MnK2N3 in Immm by ML-r2SCAN → universal anisotropy index A^U 3
Hf13Sc2Bi3C14 in #148 by ML-r2SCAN → first (lowest) plasmon energy 19 eV
Na2B10H10 in P6422 by ML-r2SCAN → vibrational free energy F_vib at T = 600 K 115 meV per atom
Ca6TaTiO12 in #12 by ML-r2SCAN → cell volume per atom 13 A^3/atom